Estimated by a model fitted to DFT

compound; space group; system; functional; remark; result
zinc-blende GaAs; F-43m; Cl on As's site next to Te on As's site; ML-DFT-HSE06; -; binding energy Eb for Cl_As[0] + Te_As[+] -> (Cl_As–Te_As)[+] (positive if bound) 0.3 eV
Ga2O3; C2/m; Ta migration by the vacancy mechanism, β-phase, on Ga's site, paired with a vacancy of Ga, charge -1; ML-DFT-r2SCAN; -; migration barrier 2.69 eV
ZnTe; F-43m; defect pair of a phosphorus substitutional on tellurium and a nickel substitutional on zinc (P_Te–Ni_Zn); ML-predicted DFT-HSE06; shallow levels aren't counted; trap level Et − Ev (−/2−) 1.49 eV
zinc-blende CdTe; F-43m; B_i migration, charge state 0; ML-predicted DFT-r2SCAN; -; migration barrier 0.7 eV
ordered ferroelectric HfZrO4; Pc; As_i migration, charge state +3; ML-predicted DFT-r2SCAN; -; migration barrier 2.01 eV
4H-SiC; -; defect pair of interstitial potassium and a phosphorus substitutional on silicon (K_i–P_Si); ML-estimated DFT-HSE06; -; binding energy Eb for neutral pair from neutral constituents (positive if bound) 0.26 eV
wurtzite AlN; -; defect pair of an indium substitutional on aluminum and an arsenic substitutional on nitrogen (In_Al–As_N); ML-estimated DFT-HSE06; -; binding energy Eb for neutral pair from neutral constituents (positive if bound) -0.07 eV
monoclinic HfO2; P21/c; N_i migration, charge state -3; ML-DFT-HSE06; -; migration barrier 2.28 eV